# Neural-network predictions for possibly hypothetical materials

## (111̄)-oriented CuRhNi surface (space group P2₁/m)
ML-DFT-r2SCAN results
E_ads of NH₃ (r2SCAN): -0.99 eV